Learned estimates of DFT results for known or invented materials.

With ML-r2SCAN meta-GGA, we obtain for the (100) surface of Pd5CuZn2 (space group Pbam) a surface energy of 1.60 J/m². With ML-r2SCAN meta-GGA, we obtain for ReNiGa2 (space group P4/mmm) a bulk modulus of 208 GPa. With ML-r2SCAN and r2SCAN+rVV10, we obtain for ordered ZnTe0.5Se0.5 (space group I-42d) an electronic permittivity of 7.17. With ML-r2SCAN meta-GGA, we obtain for Cs3Hf12N16 (space group P-6) a formation energy of -1.66 eV per atom. Calculations on the cubic CdS(100)/hexagonal Hf5Al3N(10-10) interface with ML-r2SCAN+rVV10 (remark: this method failed a lab check) yield a work of separation of 2.54 J/m². Calculations on Hf/c-BN(110) with ML-r2SCAN meta-GGA yield an interface energy of 1.33 J/m². With ML-HSE06 hybrid DFT, we obtain for the (001) facet of KZn4(BO3)3 (space group P2/c) (from the bulk band edges) an ionization energy of 6.65 eV. With ML-r2SCAN+rVV10 with HSE06 band edges, we obtain for I41/amd SrCu2O2(100) on P63/mmc WSe2(0001) a valence offset (film less substrate) of 0.20 eV. Calculations on the (101) facet of Ge3WN6 (space group P21/m) with ML-r2SCAN meta-GGA yield a surface energy of 0.68 J/m². Calculations on a Ga dopant on a Cu site in Cu2ZnSiTeSe3 (space group Cm) with an ML model of the study of a defect (r2SCAN, against HSE06's band edges) (remark: further charges may be stable) yield a defect's formation energy in mid-gap, under the growth that favours it of 1.93 eV. Calculations on Rb3InAs2 (space group P21/c) (temperature: 300) with ML-r2SCAN+rVV10 yield a mean lattice thermal conductivity with one isotope of each element at 300 K by the Boltzmann equation in r2SCAN of 0.37 W/(m K). Calculations on Rh4AuSb12 (space group Im-3) with ML-r2SCAN meta-GGA yield a formation energy of -0.33 eV per atom. Calculations on La12MoAs4P2S8 (space group P4mm) with ML-r2SCAN meta-GGA yield a bulk modulus of 75 GPa. With ML-HSE06 hybrid DFT, we obtain for Ca on Ba's site in Ba3Zr2O7 (space group I4/mmm) (remark: further charges may be stable) a transition level above valence band (+1/0) of 0.72 eV. Calculations on Ba3Cd3GeTe7 (space group P-1) with ML-r2SCAN meta-GGA yield an electronic permittivity by r2SCAN of 7.67. With ML-HSE06 hybrid DFT, we obtain for MgHf(BO3)2 (space group R-3) a formation energy of -2.96 eV per atom. Calculations on Zn(CO3)(O2) (space group P1) with ML-r2SCAN+U+rVV10 and HSE06 yield an electronic permittivity of 2.42. Calculations on Mn4CuSiPd8Pt (space group P3) with ML-r2SCAN meta-GGA yield a shear modulus of 54 GPa. With ML-r2SCAN+rVV10, we obtain for amorphous Na0.51Hf0.49Ox (remark: a learned potential made the glass) a density of 6.48 g/cm³. With ML-r2SCAN+rVV10, we obtain for Cu(111) in contact with CaF2(111) (remark: this method failed a lab check) a work of separation of 0.43 J/m². With ML-r2SCAN meta-GGA, we obtain for the (001) facet of Hf13ZnAu3N5 (space group Pmna) a surface energy of 2.11 J/m². Calculations on Mg4NiS5 (space group R3m) with ML-GW (G0W0 from r2SCAN) yield a predicted band gap of 2.16 eV. Calculations on In3MoAl8 (space group R3m) with ML-r2SCAN meta-GGA yield a shear modulus of 38.4 GPa. Calculations on P-421c Pd4Se(001) on Pnma BaCl2(100) with ML-r2SCAN+rVV10 with HSE06 band edges (remark: this method failed a lab check) yield an electron barrier of 2.69 eV.